Surrogate-model predictions

With ML-predicted r2SCAN+rVV10, we obtain for a R32 Ni3Se2(01-12)/I-42d ZnSnAs2(101) junction (remark: this method failed a lab check: work of separation) a work of separation of 0.7 J/m². Calculations on a P63/mmc CuS(0001)/P63/mcm Sc5Si3(0001) junction with ML-predicted r2SCAN+rVV10 yield a work of separation of 3.7 J/m². Calculations on Pbca ZnAs(100) on P4/nmm WO3(001) with ML-predicted r2SCAN+rVV10 yield a work of separation of 1 J/m². With ML-predicted r2SCAN+rVV10, we obtain for a Pm-3m LuPd(110)/C2/m BaBiO3(10-1) junction (remark: this method failed a lab check: work of separation) a work of separation of 3.7 J/m².